Calculated results with some random noise added

crystal & symmetry & system & method & remark & result \\
\hline
4H-SiC & P63mc & C on Si's site next to Sc on Si's site & approximate HSE06 hybrid DFT & - & E$_{bind}$ for $\mathrm{C_{Si}}^{0}$ + $\mathrm{Sc_{Si}}^{0}$ -> ($\mathrm{C_{Si}}$-$\mathrm{Sc_{Si}}$)$^{0}$ (positive means attraction) 0.9 eV \\
orthorhombic hafnium oxide & Pca2$_{1}$, #29 & defect pair of an O vacancy and a substitutional N impurity at the O site & approximate HSE06 hybrid DFT & N_O–v_O(+5) may not be converged; a level of N_O–v_O may be missing & E$_{bind}$ for $\mathrm{N_{O}}^{3+}$ + $\mathrm{V_{O}}^{2+}$ -> ($\mathrm{N_{O}}$-$\mathrm{V_{O}}$)$^{5+}$ (positive means attraction) -0.89 eV \\